Machine-learning estimates, not calculations

| Formula | Functional | Remark | Work of separation [J/m²] |
|---|---|---|---|
| iron(110) deposited on yttrium tantalate (010) | surrogate r2SCAN+rVV10 | this method failed a lab check: a work of adhesion's change between two substrates | 1.09 |
| I4/mmm La2BiO2(101) on Fm-3m Pb(100) | surrogate r2SCAN+rVV10 | - | 0.85 |
| platinum(111) deposited on Mg-terminated magnesium diboride (0001) | surrogate r2SCAN+rVV10 | this method has passed no lab check, and failed one on pairs that react | 4.27 |
| platinum(001) deposited on hafnium germanate (112) | surrogate r2SCAN+rVV10 | this method failed a lab check: a work of adhesion's change between two substrates | 1.69 |